Machine-learning estimates for possibly hypothetical materials

TiCdCu2Te4 (I-42m, no. 121)
functional: ML-r2SCAN+rVV10
effective mass of holes in the c direction: 1.16 m_e

body-centered cubic Mo(110)/cubic SrO(100)
functional: ML-r2SCAN+rVV10
minimum distance across the interface d_min: 2.14 Å

Na2CaZnAs2 (Pmc21)
functional: ML-r2SCAN shifted to the HSE06 gap
589 nm birefringence: 0.202

Pr3Ge2O8Br (C2/c, no. 15)
functional: ML-r²SCAN
widest gap in the phonon density of states: 180 cm^-1

Sc5CaS6 (C2/m, no. 12)
functional: ML-r²SCAN
absorptive part of the interband relative permittivity at 5 eV: 5.01

cubic LuS(100) on orthorhombic LaOS(201), coincidence cell 4
functional: ML-r2SCAN+rVV10 with HSE06 band edges
remark: this method failed a lab check
p-type Schottky barrier height: 1.81 eV

NbMn (Cmme)
functional: ML-r²SCAN
reflectance at 633 nm: 61.5 %

Ga3Ti4V (P4/mmm, no. 123)
functional: ML-r²SCAN
bulk/shear modulus ratio: 2.50